Estimated by a model fitted to DFT

Crystal	Method	Remark	Work of separation [J/m²]
Pb(001) deposited on Sr-ended SrHfO₃(010) (orthorhombic perovskite type)	ML-estimated r²SCAN+rVV10	this method failed a lab check: a work of adhesion's change between two substrates	0.6
film of MgGeP₂(110) [I4̄2d] on MgSiAs₂(110) [I4̄2d]	ML-estimated r²SCAN+rVV10	-	1.7
Pm-3m ZrRh3(111) on P-3m1 SnS2(0001)	ML-estimated r²SCAN+rVV10	this method failed a lab check: work of separation	2.2
P-3m1 BaMg2Sb2(0001) on P-3m1 Nd2O2S(0001)	ML-estimated r²SCAN+rVV10	-	0.8
film of MgF₂(101) [P4₂/mnm] on LaAlO₃(0001) [R3̄c]	ML-estimated r²SCAN+rVV10	-	1.4
film of Zr₅Ge₃(101̄0) [P6₃/mcm] on HoMg(100) [Pm3̄m]	ML-estimated r²SCAN+rVV10	-	2.8
film of BaO₂(001) [I4/mmm] on CuInS₂(110) [I4̄2d]	ML-estimated r²SCAN+rVV10	-	0.6
Co(0001) deposited on WO₂(100) (tugarinovite type)	ML-estimated r²SCAN+rVV10	this method has passed no lab check, and failed one on pairs that react	2.2